crystal	symmetry	system	theory	remark	result
MgMnSe2	P-4m2	Mg migration by the interstitial mechanism, charge: 2, path: the easiest	ML-HSE06 on a learned potential's paths	-	migration barrier 0.69 eV
Ba2CuFe2P3(0001) surface	P63/mmc, hexagonal	from the bulk band edges	ML-r²SCAN	-	ionization energy 1.87 eV
Cs3Rb8H3I2Br12	P-4, tetragonal	-	ML-HSE06	-	estimated band gap 5.00 eV
Ti4AuC3	P63/mmc, hexagonal	-	ML-r²SCAN	-	plasma frequency 3.08 eV
amorphous Sb71In21Ga8 oxide	-	-	ML-r²SCAN	a learned potential made the glass	static dielectric constant 14.7
Bi2WO4(TcO3)2	C2/c	-	ML-r²SCAN and r²SCAN+rVV10	-	static permittivity 37.8
Ba3YP3O12	Ibca, orthorhombic	-	ML-PBE0	without LO-TO splitting	top optical phonon 1125 cm-1
CaMg12Ti2Pb5Se22(011) surface	P21/m, monoclinic	from the bulk band edges	ML-r²SCAN+rVV10	-	ionization energy 4.95 eV
Nb2Pt2Rh5Pb3	I4mm	-	ML-r²SCAN	-	plasma frequency 2.87 eV
Cd (0001)/ZrNCl monolayer	-	-	ML-r²SCAN+rVV10 with HSE06 band edges	this method failed a lab check	electron barrier 0.12 eV
MgRhTe4	P2/m, monoclinic	-	ML-r²SCAN+rVV10	-	plasma frequency 3.44 eV
InGaN (In fraction 0.25)/InAlN (In fraction 0.1875) heterojunction, pseudomorphic on GaN(10−10)	-	-	ML-HSE06 with spin–orbit coupling	this method failed a lab check	hole barrier from the first layer into the second 0.52 eV
NaCu2TiTe3	R3m, rhombohedral	-	ML-PBEsol with spin–orbit coupling	-	phonon-limited resistivity at 300 K 121 μΩ cm
LaY4Sc(110) surface	C2/m, monoclinic	-	ML-r²SCAN	-	work function 3.01 eV
HfAu2SiTe4	I222	-	ML-r²SCAN+rVV10	-	energy of formation -0.27 eV/atom
Ca3ZnPtO6(11-20) surface	R-3c, rhombohedral	from the bulk band edges	ML-r²SCAN	-	ionization energy 3.75 eV